Rough figures, taken from calculations and perturbed at random.

The segregation energy at the deepest site for Cu in Mo at 400 K, according to approximate r²SCAN, is about -1.46 eV.
With the approximate r²SCAN functional, the segregation energy (from the interior of Si) for In in place of Ge or Si at the interface of Si0.5Ge0.5 on Si(001) (0.84×10¹⁴ per cm²) (remark: the alloy is an ordered stand-in) works out to about -0.2 eV.
Checked the approximate HSE06 + spin-orbit coupling electron barrier from the first layer into the second for the Zn0.3125Cd0.6875S0.4375Te0.5625/zinc telluride interface on a (001) ZnTe substrate and got about 0.94 eV.
The table lists the approximate r²SCAN+rVV10 unrelaxed work of separation for monolayer PtTe2 on TiTe2 as 0.2 J/m².
Q: What is the approximate r²SCAN+rVV10 unrelaxed work of separation for hafnium diselenide monolayer contacted by tin (100)? A: about 0.22 J/m².
The approximate r²SCAN (VASP, relaxed, k points: 4) shift of the electron barrier for Si-site As at the junction of amorphous Ti0.50(Si,Ge)0.50 with Si0.5Ge0.5 (sample no. 12, layer 3, site no. 2, local environment: 2 Ge, 2 Si) is -0.93 eV.
The entry for the In0.0625Ga0.9375As0.8125P0.1875/gallium arsenide interface on a (001) GaAs substrate records the approximate HSE06 + spin-orbit coupling electron barrier from the first layer into the second as about 0.0 eV.
The short answer is that the approximate r²SCAN+rVV10 with HSE06 band edges electron barrier for titanium trisulfide monolayer contacted by platinum ditelluride (remark: this method failed a lab check: a barrier's change between two contacts, against spectra) is about 0.0 eV.
For a system consisting of diffusion of nitrogen-site phosphorus via nitrogen vacancies in AlN (aluminum nitride) (singly positive), the approximate HSE migration barrier (within the (0 0 1) plane) is about 5.1 eV.
In this work, the binding energy (positive if they attract) (C_O(+3) + F_i(-1) → C_O–F_i(+2)) for a fluorine–carbon defect pair (F(i)–C(O)) in monoclinic zirconium dioxide (P21/c, no. 14) (remark: C_O–F_i(+2) can rearrange into a lower defect; C_O–F_i can rearrange into a lower defect; F_i can rearrange into a lower defect) at the approximate HSE level is 1.97 eV.
What does approximate r²SCAN give for the upper bound on the migration barrier (within the (1 0 0) plane) of Al migration by the interstitial mechanism in Si2N2O (Cmc21, orthorhombic, charge +3)? about 3.62 eV.
For interstitial Cl at the In0.5Ga0.5As/InP(001) interface (1.43×10¹⁴ per cm²) (remark: a nearly equal site gives another shift), the segregation energy (from the interior of In0.5Ga0.5As) at the approximate HSE level of theory is 0.14 eV.
Property: hole barrier; system: Ru2Si on Si(111), with segregated Ba (remark: this method failed its lab check); approximate r²SCAN with HSE06 band edges value: 0.56 eV.
The segregation energy per defect that approximate r²SCAN assigns to a Σ5(310) grain boundary in Mo with B at interstitial site 1 and C at interstitial site 2 (2-fold supercell) is -2.2 eV.
For a system consisting of a titanium–silicon defect pair (Ti(Hf)–Si(Hf)) in monoclinic hafnia (P21/c, no. 14), the approximate HSE binding energy (positive if they attract) (Fermi level at mid-gap) is 0.70 eV.
